Approximate values from a learned model for materials that may not exist (not first-principles results)

When N incorporated on the S sublattice in BaPd$_{2}$S$_{4}$ (P2$_{1}$/m, #11) (in the growth that favours it most) is calculated with ML-r²SCAN with HSE06 band edges (remark: further charges may be stable), the ΔH$_{f}$ (E$_{F}$ = E$_{VBM}$ + E$_{g}$/2) is 3.03 eV. When Mg$_{2}$W$_{3}$Si$_{4}$ (P2$_{1}$/c, #14) is calculated with ML-DFT-r2SCAN, the bulk modulus B is 176 GPa. When WC (R3m, #160) is calculated with ML-DFT-r2SCAN (remark: without LO-TO splitting), the highest optical phonon frequency at Γ is 694 cm⁻¹. When PbPtTe(520) surface (P2$_{1}$3, #198) is calculated with ML-RPBE, the energy of adsorption of OOH (GGA-RPBE) is 3.70 eV.